Surrogate-model predictions

formula & theory & remark & ideal work of separation [J m-2] \\
\hline
AcH$_{2}$(111)/La$_{4}$Ti$_{3}$O$_{12}$(0001) stack & ML-estimated r²SCAN+rVV10 & this method failed a lab check: work of separation & 0.79 \\
NbSe$_{2}$(0001)/Y$_{2}$BiO$_{2}$(101) stack & ML-estimated r²SCAN+rVV10 & - & 1.15 \\
Mo$_{2}$C(101)/MoC(10-10) stack & ML-estimated r²SCAN+rVV10 & - & 5.14 \\
Al(100)/PaIr$_{3}$(110) stack & ML-estimated r²SCAN+rVV10 & - & 5.01 \\
AcH$_{2}$(110)/hexagonal Co(0001) stack & ML-estimated r²SCAN+rVV10 & - & 1.62 \\
SrHg(100)/BaMgF$_{4}$(010) stack & ML-estimated r²SCAN+rVV10 & this method failed a lab check: work of separation & 0.67 \\
FeRh(110)/YSb(100) stack & ML-estimated r²SCAN+rVV10 & - & 2.18 \\
fcc Co(100)/LaS(100) stack & ML-estimated r²SCAN+rVV10 & - & 1.97 \\
Au(001)/NbN(001) (rock salt type) interface & ML-estimated r²SCAN+rVV10 & this method has passed no lab check, and failed one on pairs that react & 1.95 \\
F-43m InSb(111)A on R-3m Ba3P2O8(0001) & ML-estimated r²SCAN+rVV10 & - & 0.45 \\
HoTl(110)/Zr$_{2}$InN(10-10) stack & ML-estimated r²SCAN+rVV10 & - & 1.64 \\
PdSi(111)/ScPt$_{3}$(110) stack & ML-estimated r²SCAN+rVV10 & - & 4.22 \\